Machine-learning estimates, not calculations

Crystal & Space group & System & Theory & Remark & Result \\
\hline
monoclinic HfO2 & P21/c & K on the Hf site paired with Sr in place of one Hf atom & surrogate HSE06 & shallow levels aren't counted & 0/-1 charge-state transition energy above the VBM 1 eV \\
HfZrO4 & Pc & Lu on the Hf sublattice and Ga on the Hf sublattice side by side, an ordered alloy & ML-HSE06 & - & pair binding energy (Ga_Hf(+1) + Lu_Hf(0) → Ga_Hf–Lu_Hf(+1)) 0.95 eV \\
diamond cubic Si & Fd-3m & O on Si's site next to Pt on Si's site & ML-predicted HSE06 & shallow levels aren't counted & charge transition level (-1/-2) below the conduction band minimum 0.01 eV \\
Ru & P63/mmc & Cu migration by the vacancy mechanism, hcp, on Ru's site, paired with a vacancy of Ru & ML-predicted r2SCAN & - & kinetic barrier to long-range diffusion 2.07 eV \\
hafnon, HfSiO4 & - & P substituting O and migrating via a O vacancy with charge +1 & surrogate r2SCAN & - & migration enthalpy 2.43 eV \\
3C-SiC & - & Sb_C-Ni_i complex & surrogate HSE06 & shallow levels aren't counted & energy of the +2/+1 transition above the valence band top 0.48 eV \\
θ-Al2O3 & - & I(i) in charge state +3 & surrogate r2SCAN & - & kinetic barrier to long-range diffusion 1.22 eV \\
α-quartz SiO2 & - & F atom at an interstitial site with charge +1 & ML-r2SCAN & - & migration enthalpy 1.45 eV \\
cubic diamond (C) & - & substitutional As on the C sublattice paired with a Na interstitial & ML-predicted HSE06 & shallow levels aren't counted & energy of the +2/+1 transition above the valence band top 3.44 eV \\
fluorite CeO2 & - & Ca on Ce's site next to Ge on Ce's site & surrogate HSE06 & - & fixed-charge binding energy (q = +1) 0.78 eV \\
CuAu-I ordered InGaAs2 & P-4m2 & 1NN complex of substitutional Al on the Ga site with interstitial Mn, an ordered alloy & ML-HSE06 & shallow levels aren't counted & ε(+1/0) − E_V 0.5 eV \\
monoclinic ZrO2 & - & Fe at a Zr site paired with a N_O substitution & surrogate HSE06 & - & complex binding energy for total charge +6 0.44 eV \\
wurtzite AlN & - & nearest-neighbour pair of one As atom in place of a host N atom and the Be_i defect & ML-HSE06 & - & binding energy, neutral complex from neutral partners 0.46 eV \\
beta-Ga2O3 & C2/m & nearest-neighbour pair of Mo substituting for Ga and a single Ca atom replacing Ga & surrogate HSE06 & shallow levels aren't counted & 0/-1 ionization level above the VBM 3.61 eV \\
In2O3 & Ia-3 & interstitial Mo atom in charge state +3, bixbyite & ML-HSE06 & - & kinetic barrier to long-range diffusion 1.78 eV \\
wurtzite GaN & - & Al substituting for Ga paired with a Ni interstitial & estimated HSE06 & shallow levels aren't counted & thermodynamic charge transition level (+1/0) from the valence band 1.83 eV \\